# Approximate values from a learned model for possibly hypothetical materials (not first-principles results)

| Crystal | Method | Remark | Formation energy [eV/atom] |
|---|---|---|---|
| a-Al0.65La0.2Hf0.15OxNy (N/(N+O) = 0.14) | ML-r²SCAN+rVV10 | a learned potential made the glass | -3.12 |